Estimated by a model fitted to DFT

Formula & Symmetry & Case & Method & Remark & Result \\
\hline
bixbyite In2O3 & Ia-3 & Be on In's site next to Te on O's site & estimated hybrid DFT (HSE06) & shallow levels aren't counted & transition level above valence band (+5/+3) 1.11 eV \\
wurtzite GaN & - & Ga self-interstitial complexed with an O atom occupying a N lattice site & ML-hybrid DFT (HSE06) & shallow levels aren't counted & transition level above valence band (+2/+1) 2.5 eV \\